* 6H-SiC (000$\bar{1}$)–CuSe$_2$ interface: ML-r2SCAN with HSE06 band edges (remark: this method failed a lab check) E$_c$ − E$_F$ at the interface 1.66 eV
* 3C-SiC (110)–MoIr interface: ML-r2SCAN with HSE06 band edges (remark: this method failed a lab check) E$_c$ − E$_F$ at the interface 0.69 eV
* Ge (001)–Zr$_3$In interface: ML-r2SCAN with HSE06 band edges (remark: this method failed a lab check) E$_c$ − E$_F$ at the interface 0.41 eV
* LaSi2 on AlAs(001): ML-r2SCAN with HSE06 band edges (remark: this method failed a lab check) E$_c$ − E$_F$ at the interface 0.75 eV
* InAlAs$_2$ (001)–ScNi interface: ML-r2SCAN with HSE06 band edges (remark: this method failed a lab check) E$_c$ − E$_F$ at the interface 0.25 eV
* BP (001)–LaRh$_2$ interface: ML-r2SCAN with HSE06 band edges (remark: this method failed a lab check) E$_c$ − E$_F$ at the interface 1.17 eV
* Si (111)–WRh$_3$ interface, with Ca segregated at the interface: ML-r2SCAN with HSE06 band edges (remark: this method failed a lab check) E$_c$ − E$_F$ at the interface 0.54 eV
* LaS on 6H-SiC(000-1): ML-r2SCAN with HSE06 band edges (remark: this method failed a lab check) E$_c$ − E$_F$ at the interface 2.55 eV
* 3C-SiC (001)–YCu$_2$ interface: ML-r2SCAN with HSE06 band edges (remark: this method failed a lab check) E$_c$ − E$_F$ at the interface 0.48 eV
* GaN (0001)–BaSi interface: ML-r2SCAN with HSE06 band edges (remark: this method failed a lab check) E$_c$ − E$_F$ at the interface 0.35 eV
* La5Si3 on AlN(10-10): ML-r2SCAN with HSE06 band edges (remark: this method failed a lab check) E$_c$ − E$_F$ at the interface 2.43 eV
* β-Ga$_2$O$_3$ (100)–CaAu$_5$ interface: ML-r2SCAN with HSE06 band edges (remark: this method failed a lab check) E$_c$ − E$_F$ at the interface 0.33 eV
* AlN (0001)–Y$_2$Au interface: ML-r2SCAN with HSE06 band edges (remark: this method failed a lab check) E$_c$ − E$_F$ at the interface 2.54 eV
* Ge (001)–TaC interface: ML-r2SCAN with HSE06 band edges (remark: this method failed a lab check) E$_c$ − E$_F$ at the interface 0.60 eV
* Ge (001)–WRh$_3$ interface: ML-r2SCAN with HSE06 band edges (remark: this method failed a lab check) E$_c$ − E$_F$ at the interface 0.62 eV
* 3C-SiC (001)–Ti$_2$N interface: ML-r2SCAN with HSE06 band edges (remark: this method failed a lab check) E$_c$ − E$_F$ at the interface 0.37 eV
* AlN (0001)–RuGa interface: ML-r2SCAN with HSE06 band edges (remark: this method failed a lab check) E$_c$ − E$_F$ at the interface 2.44 eV
* RuAl on Si(110), with segregated Er: ML-r2SCAN with HSE06 band edges (remark: this method failed a lab check; 4f levels left out) E$_c$ − E$_F$ at the interface 0.50 eV
* Ge (110)–NiAs interface: ML-r2SCAN with HSE06 band edges (remark: this method failed a lab check) E$_c$ − E$_F$ at the interface 0.55 eV
* GaN (000$\bar{1}$)–Yb$_3$Ge$_5$ interface: ML-r2SCAN with HSE06 band edges (remark: this method failed a lab check) E$_c$ − E$_F$ at the interface 1.16 eV
* InGaAs$_2$ (001)–Nb$_3$In interface: ML-r2SCAN with HSE06 band edges (remark: this method failed a lab check) E$_c$ − E$_F$ at the interface -0.09 eV
* H-terminated diamond (001)–MgPd interface: ML-r2SCAN with HSE06 band edges (remark: this method failed a lab check) E$_c$ − E$_F$ at the interface 4.56 eV
* Hf5Ge3 on GaN(000-1): ML-r2SCAN with HSE06 band edges (remark: this method failed a lab check) E$_c$ − E$_F$ at the interface 0.89 eV
* 6H-SiC (0001)–PdZn interface: ML-r2SCAN with HSE06 band edges (remark: this method failed a lab check) E$_c$ − E$_F$ at the interface 1.43 eV